Rough figures, taken from calculations and perturbed at random.

If you need the impurity energy in bulk Si0.75Ge0.25 relative to bulk silicon for interstitial sodium at the interface of Si0.75Ge0.25 grown on (110)-oriented silicon (1.19 x 10^14 cm^-2) (remark: the alloy is an ordered stand-in), approximate HSE06 gives -0.1 eV.
Checked the approximate r2SCAN impurity energy difference (In0.5Ga0.5P bulk minus GaAs bulk) for B in place of Ga or In at the interface of In0.5Ga0.5P on GaAs(001) (1.56×10¹⁴ per cm²) and got about 0.00 eV.
The short answer is that the approximate HSE06 impurity energy difference (AlN bulk minus GaN bulk) for Al- or Ga-site Fe at the AlN-on-GaN(0001) interface (2.85 x 10^14 cm^-2) is 0.0 eV.
The table lists the approximate HSE06 impurity energy in bulk germanium relative to bulk silicon for substitutional Zn on Ge or Si sites at the Ge/Si(001) interface (1.69 x 10^14 cm^-2) as about -1.11 eV.
Within approximate HSE06, the impurity energy in bulk Si0.5Ge0.5 relative to bulk germanium for As_Ge or As_Si at the Si0.5Ge0.5/Ge(001) heterointerface (1.55 x 10^14 cm^-2) (remark: the alloy is an ordered stand-in) comes to -0.21 eV.
For the Ge/Si(111) heterojunction with Cl incorporated interstitially at the interface (1.95 x 10^14 cm^-2) (remark: another sort of site lies lower), approximate r2SCAN gives the impurity energy in bulk germanium relative to bulk silicon as about -0.33 eV.
Next is Al- or Ga-site Sc at the Al0.25Ga0.75As-on-GaAs(001) interface (1.56 x 10^14 cm^-2), where approximate HSE06 puts the impurity energy difference (Al0.25Ga0.75As bulk minus GaAs bulk) at 0.10 eV.
The impurity energy difference (In0.5Al0.5As bulk minus In0.5Ga0.5As bulk) obtained with approximate r2SCAN for antimony occupying the arsenic site at the boundary between the In0.5Al0.5As layer and the underlying In0.5Ga0.5As(001) (1.44 x 10^14 cm^-2) is 0.15 eV.
According to approximate r2SCAN, the impurity energy in bulk Si0.5Ge0.5 relative to bulk silicon for substitutional As on Ge or Si sites at the Si0.5Ge0.5/Si(111) interface (1.95 x 10^14 cm^-2) (remark: the alloy is an ordered stand-in) equals about 0.1 eV.
Based on approximate r2SCAN, the impurity energy in bulk Si0.5Ge0.5 relative to bulk silicon for substitutional Sn on Ge or Si sites at the Si0.5Ge0.5/Si(110) interface (1.19 x 10^14 cm^-2) (remark: the alloy is an ordered stand-in) is estimated at about -0.02 eV.
We report the approximate r2SCAN impurity energy difference (In0.5Ga0.5P bulk minus GaAs bulk) for As- or P-site Sb at the In0.5Ga0.5P-on-GaAs(001) interface (1.56 x 10^14 cm^-2) as -0.01 eV.
For B replacing Al, Ga or In at the interface of In0.5Al0.5P grown on (001) In0.5Ga0.5P (1.55 x 10^14 cm^-2), we find the approximate r2SCAN impurity energy difference (In0.5Al0.5P bulk minus In0.5Ga0.5P bulk) to be 0.1 eV.
If approximate HSE06 is used for the Ge/Si(111) heterojunction with Na incorporated interstitially at the interface (1.95 x 10^14 cm^-2), the resulting impurity energy in bulk germanium relative to bulk silicon is -0.21 eV.
The value we adopt for the approximate HSE06 impurity energy difference (In0.5Al0.5P bulk minus In0.5Ga0.5P bulk) of Mg replacing Al, Ga or In at the interface of In0.5Al0.5P grown on (001) In0.5Ga0.5P (1.55 x 10^14 cm^-2) is about 0.23 eV.
The value we adopt for the approximate HSE06 impurity energy difference (In0.5Ga0.5As bulk minus InP bulk) of As- or P-site Se at the In0.5Ga0.5As-on-InP(001) interface (1.43 x 10^14 cm^-2) is -0.06 eV.
Within approximate r2SCAN, the impurity energy difference (Al0.25Ga0.75N bulk minus GaN bulk) for sulfur occupying the nitrogen site at the boundary between the Al0.25Ga0.75N layer and the underlying GaN(0001) (2.85 x 10^14 cm^-2) comes to 0.2 eV.
With the approximate r2SCAN functional, the impurity energy difference (Al0.25Ga0.75As bulk minus GaAs bulk) for tellurium occupying the arsenic site at the boundary between the Al0.25Ga0.75As layer and the underlying GaAs(001) (1.56 x 10^14 cm^-2) works out to about -0.02 eV.
